cubic ScAl3(100)/hexagonal Ti(10-10) | ML-r2SCAN+rVV10 (remark: this method failed a lab check) | ideal work of separation 3.71 J m-2
monoclinic CuAl(10-1)/cubic Si(111) | ML-r2SCAN+rVV10 (remark: this method failed a lab check) | ideal work of separation 2.58 J m-2
tetragonal TiAlN2(001) [rock salt (100)]/orthorhombic LaAsTe(101) | ML-r2SCAN+rVV10 (remark: this method failed a lab check) | ideal work of separation 1.09 J m-2
tetragonal TiAl3(001)/trigonal Ti2O(0001) | ML-r2SCAN+rVV10 (remark: this method failed a lab check) | ideal work of separation 4.18 J m-2
rhombohedral AlF3(01-12)/orthorhombic ZnSiN2(100) | ML-r2SCAN+rVV10 (remark: this method failed a lab check) | ideal work of separation 1.43 J m-2
cubic SrTe(100)/cubic Ag2O(110) | ML-r2SCAN+rVV10 (remark: this method failed a lab check) | ideal work of separation 1.31 J m-2
monoclinic Ta2O5(110)/hexagonal Al5C3N(0001) | ML-r2SCAN+rVV10 (remark: this method failed a lab check) | ideal work of separation 1.22 J m-2
monoclinic Sr2Ru3O10(10-1)/cubic Si(100), fit 2 | ML-r2SCAN+rVV10 (remark: this method failed a lab check) | ideal work of separation 4.13 J m-2